Machine-learning estimates, not calculations

When cubic CuAu3(111) on a hexagonal GaS(0001) substrate is calculated with surrogate r2SCAN+rVV10 (remark: this method failed a lab check: work of separation), the work of separation (WoS) is 0.39 J m-2. We ran surrogate r2SCAN+rVV10 on hexagonal CrSb(10-10) on an orthorhombic Bi2TeO5(100) substrate (remark: this method failed a lab check: work of separation) and found that its work of separation (WoS) is 0.24 J m-2. When cubic MgSc2S4(110) on an orthorhombic GaO2H(100) substrate is calculated with surrogate r2SCAN+rVV10, the work of separation (WoS) is 0.69 J m-2. We ran surrogate r2SCAN+rVV10 on cubic Mo3Ge(100) on a cubic CsPbBr3(110) substrate (remark: this method failed a lab check: work of separation) and found that its work of separation (WoS) is 1.17 J m-2.